# ML estimates for materials that may not exist

When Zn at the Y position (Zn_Y) in 4M-YSeF (at the chemical potential limit most favorable to the defect) is calculated with ML-r2SCAN with HSE06 band edges (remark: further charges may be stable), the formation energy with Fermi level in mid gap is 1.10 eV.
We ran ML-r2SCAN on a learned potential's paths on Ca vacancy migration in Ca1 Ir2 La3 P4 (space group No. 12) (path: the easiest) and found that its migration barrier is 2.20 eV.
We ran ML-r²SCAN on OsBeGe (space group P3112) and found that its hole mass is 0.49 m_e.
We ran ML-r2SCAN+rVV10 on Ir (111) on OsO2 (101) (remark: this method failed a lab check) and found that its work of separation is 2.48 J/m².
We ran ML-r2SCAN+rVV10 on SnF4 (001) covered by Mo2N (101) (remark: this method failed a lab check) and found that its work of separation is 2.07 J/m².
When Ca9 O34 Sn9 (space group No. 2) is calculated with ML-r2SCAN, averaged at 300 K, over all directions, the mean hole mass is 9.8 mₑ.
When Ru (0001) on LaOCl (001) is calculated with ML-r2SCAN+rVV10 with HSE06 band edges, the electron barrier is 1.78 eV.
We ran ML-r²SCAN on Mn3Fe2IrAs3 (space group Amm2) and found that its bulk modulus is 122 GPa.
We ran ML-r2SCAN+rVV10 with HSE06 band edges on PtTe2 monolayer contacted by graphite (remark: this method failed a lab check) and found that its electron barrier is 0.63 eV.
We ran ML-r2SCAN+rVV10 on Al1 Ba2 Cr1 S5 (space group No. 36) (for T = 300 K) and found that its isotopically pure lattice thermal conductivity is 3.01 W/(m K).
When Hf1 Nb2 Pd1 (space group No. 2) is calculated with ML-r²SCAN, the resistivity at 300 K is 36.7 μΩ cm.
When Cl at the O position (Cl_O) in Au1 F1 O1 (space group No. 148) is calculated with ML-r2SCAN with HSE06 band edges (remark: further charges may be stable), the transition level above valence band (+1/0) is 2.16 eV.